# Surrogate-model predictions for possibly hypothetical materials (not first-principles results)

As0.12Te0.07Se0.81 glass
functional: ML-r2SCAN+rVV10
remark: a learned potential made the glass
material density: 4.39 g cm⁻³

glassy Cu0.69Si0.31
functional: ML-r2SCAN
remark: a learned potential made the glass
material density: 7.00 g cm⁻³

S-Te-Si glass (30 at.% Te and 20 at.% Si, balance S)
functional: ML-r2SCAN+rVV10
remark: a learned potential made the glass
material density: 3.25 g cm⁻³

aluminum silicon boron oxynitride glass (Si/(Al+Si+B) = 0.22, B/(Al+Si+B) = 0.09, N/(N+O) = 0.54)
functional: ML-r2SCAN+rVV10
remark: a learned potential made the glass
material density: 2.99 g cm⁻³

amorphous Ni60Zr24Sn16 oxide
functional: ML-r2SCAN+rVV10
remark: a learned potential made the glass
material density: 5.87 g cm⁻³

silicon zirconium lanthanum oxynitride glass (Zr/(Si+Zr+La) = 0.23, La/(Si+Zr+La) = 0.12, N/(N+O) = 0.59)
functional: ML-r2SCAN+rVV10
remark: a learned potential made the glass
material density: 4.09 g cm⁻³

Ge0.14Si0.27Te0.16Se0.43 glass
functional: ML-r2SCAN+rVV10
remark: a learned potential made the glass
material density: 3.88 g cm⁻³

glassy Al0.72Zr0.28
functional: ML-r2SCAN
remark: a learned potential made the glass
material density: 4.38 g cm⁻³

Ge0.26Sb0.32S0.42 glass
functional: ML-r2SCAN+rVV10
remark: a learned potential made the glass
material density: 4.37 g cm⁻³

Se0.79S0.21 glass
functional: ML-r2SCAN+rVV10
remark: a learned potential made the glass
material density: 3.75 g cm⁻³

amorphous Ge3Sb89Se8
functional: ML-r2SCAN+rVV10
remark: a learned potential made the glass
material density: 6.00 g cm⁻³

Hf0.76Si0.2Al0.04O1.98 glass
functional: ML-r2SCAN+rVV10
remark: a learned potential made the glass
material density: 7.81 g cm⁻³

Ba0.57Hf0.23Ti0.2O1.43 glass
functional: ML-r2SCAN+rVV10
remark: a learned potential made the glass
material density: 5.83 g cm⁻³

Ge0.28As0.21Sb0.09Te0.42 glass
functional: ML-r2SCAN+rVV10
remark: a learned potential made the glass
material density: 5.41 g cm⁻³

Hf0.67Nb0.27Al0.06O2.1 glass
functional: ML-r2SCAN+rVV10
remark: a learned potential made the glass
material density: 7.72 g cm⁻³

silicon zirconium oxynitride glass (Zr/(Si+Zr) = 0.09, N/(N+O) = 0.94)
functional: ML-r2SCAN+rVV10
remark: a learned potential made the glass
material density: 3.30 g cm⁻³

In0.16Ge0.16Se0.68 glass
functional: ML-r2SCAN+rVV10
remark: a learned potential made the glass
material density: 4.71 g cm⁻³

Si0.49Al0.27B0.24O1.75 glass
functional: ML-r2SCAN+rVV10
remark: a learned potential made the glass
material density: 2.25 g cm⁻³

aluminum lanthanum magnesium oxynitride glass (La/(Al+La+Mg) = 0.4, Mg/(Al+La+Mg) = 0.17, N/(N+O) = 0.29)
functional: ML-r2SCAN+rVV10
remark: a learned potential made the glass
material density: 4.74 g cm⁻³

hafnium lutetium oxynitride glass (Lu/(Hf+Lu) = 0.39, N/(N+O) = 0.82)
functional: ML-r2SCAN+rVV10
remark: a learned potential made the glass
material density: 10.20 g cm⁻³

Si0.75Ti0.14Al0.11O1.94 glass
functional: ML-r2SCAN+rVV10
remark: a learned potential made the glass
material density: 2.40 g cm⁻³

In0.51Sb0.12Te0.26Se0.11 glass
functional: ML-r2SCAN+rVV10
remark: a learned potential made the glass
material density: 6.10 g cm⁻³

hafnium yttrium oxynitride glass (Y/(Hf+Y) = 0.34, N/(N+O) = 0.39)
functional: ML-r2SCAN+rVV10
remark: a learned potential made the glass
material density: 8.25 g cm⁻³

Ge0.45Si0.26Se0.29 glass
functional: ML-r2SCAN+rVV10
remark: a learned potential made the glass
material density: 4.32 g cm⁻³

glassy Hf0.66Co0.13La0.12Au0.09
functional: ML-r2SCAN
remark: a learned potential made the glass
material density: 12.62 g cm⁻³

magnesium aluminum oxynitride glass (Al/(Mg+Al) = 0.11, N/(N+O) = 0.22)
functional: ML-r2SCAN+rVV10
remark: a learned potential made the glass
material density: 2.86 g cm⁻³

Al0.29Ga0.25Te0.46 glass
functional: ML-r2SCAN+rVV10
remark: a learned potential made the glass
material density: 4.83 g cm⁻³

glassy Zr0.63Fe0.37
functional: ML-r2SCAN
remark: a learned potential made the glass
material density: 6.91 g cm⁻³

Zr0.56Bi0.28Ti0.16O1.86 glass
functional: ML-r2SCAN+rVV10
remark: a learned potential made the glass
material density: 6.28 g cm⁻³

Si0.86Sn0.14Ox glass
functional: ML-r2SCAN+rVV10
remark: a learned potential made the glass
material density: 2.73 g cm⁻³

amorphous Sb36S48Se16
functional: ML-r2SCAN+rVV10
remark: a learned potential made the glass
material density: 4.28 g cm⁻³

amorphous Ge53As15Sn21Te11
functional: ML-r2SCAN+rVV10
remark: a learned potential made the glass
material density: 5.64 g cm⁻³